Estimates, from a fitted model

Columns: ML-estimated band gap [eV]; ML-estimated heat of formation [eV/atom]
Ag<sub>3</sub>CsO<sub>2</sub>: 1.96 -0.52
Ba<sub>2</sub>B<sub>4</sub>H<sub>2</sub>S<sub>9</sub>: 3.72 -0.98
CsPbBr1.02Cl1.98: 2.70 -1.58
Ga<sub>1.9</sub>Cu<sub>0.1</sub>S<sub>2.7</sub>: 2.59 -0.98
RbCsCl<sub>2</sub>: 8.11 -2.27
Co<sub>2</sub>Sb<sub>3</sub>RhS<sub>3</sub>: 0.53 -0.52
Na<sub>2</sub>ZnSn<sub>2</sub>Te<sub>6</sub> (P4/ncc, #130): 1.00 -0.50
Ga<sub>1.12</sub>Sb<sub>0.88</sub>S<sub>0.15</sub>: 0.70 -0.28